Note: every value here is a machine-learned estimate of the named method's result; none was calculated or measured. Some random noise has been added.

The ML-HSE result for the E_b (neutral pair from neutral constituents, positive = bound) of La on Ge's site next to interstitial Cr in rutile GeO2 (P42/mnm) is 4.1 eV.
The ML-HSE data give the E$_{b}$ for neutral defects (isolated defects minus complex) for the Mg-H pair (Mg$_{\mathrm{In}}$–H$_{\mathrm{As}}$) in CuAu-I ordered In$_{0.5}$Ga$_{0.5}$As (P$\bar{4}$m2, no. 115, ordered arrangement of the alloy atoms) as 1.2 eV.
Property: binding energy (energy cost of separating the pair) for neutral pair from neutral constituents; system: the sulfur–tungsten complex (S_Te–W_i) in ZnTe (No. 216); ML-HSE value: about 0.0 eV.
ML-HSE puts the pair binding energy for neutral defects (positive means attraction) for a Sn-for-Si substitution neighboring interstitial Ta (Sn(Si)–Ta(i)) in ZrSiO4 (I4_1/amd) at about 1.6 eV.
ML-HSE puts the binding energy (positive if they attract) (between neutral defects) for C on N's site next to W on B's site in BN (F-43m) at 2.0 eV.
What does ML-HSE give for the binding energy of the complex for neutral defects (positive if bound) of interstitial Al complexed with O-site As (Al_i–As_O) in beta-gallium(III) oxide? 2.0 eV.
In the ML-HSE description of C on O's site next to C on O's site in theta-Al2O3 (C2/m), the binding energy (positive if they attract) (between neutral defects) is 1.36 eV.
With exchange and correlation described by ML-HSE, the pairing energy (energy cost of separating the pair) for neutral defects for an interstitial carbon atom paired with the oxygen vacancy in cassiterite (SnO₂) is about 1.8 eV.
ML-HSE binding energy of the complex (neutral pair from neutral constituents, isolated defects minus complex) for the Zn(In)-Cl(P) associate in InP: about 1.6 eV.
The ML-HSE result for the pair binding energy (energy released on pairing) for neutral defects of Cd on Si's site next to interstitial C in ZrSiO4 (I41/amd) is about 5.19 eV.
The ML-HSE result for the complex binding energy for neutral pair from neutral constituents (> 0 is attractive) of a Mg-on-Hf substitution neighboring an Au interstitial in HZO (HfZrO₄) (Pc, no. 7, ordered alloy) is about 3.1 eV.
Next is Te on C's site next to Te on C's site in 4H-SiC (P63mc), where ML-HSE puts the complex binding energy (positive means attraction) for neutral pair from neutral constituents at -0.50 eV.
At the ML-HSE level, the binding energy Eb for neutral defects (positive if bound) for a defect pair of a tungsten substitutional on tin and a nitrogen substitutional on oxygen (W_{Sn}–N_{O}) in rutile SnO2 (No. 136) is 1.8 eV.
In this work, the binding energy (positive means attraction) for neutral pair from neutral constituents for a complex of the W vacancy and W-site vanadium in 2H-WSe2 at the ML-HSE level is 0.3 eV.
The ML-HSE functional places the binding energy E_b (neutral defects, energy released on pairing) for the V_{O}–Ge_{Zr} complex in monoclinic O2Zr at 0.8 eV.
ML-HSE E_bind for neutral defects (> 0 is attractive) for the gallium-copper pair (Ga_N–Cu_i) in sinoite (disilicon dinitride oxide): about 4.2 eV.
For reference, the ML-HSE pairing energy (energy released on pairing) for neutral defects for a Ni–Ni defect pair (Ni_In–Ni_i) in bixbyite indium oxide is 1.4 eV.
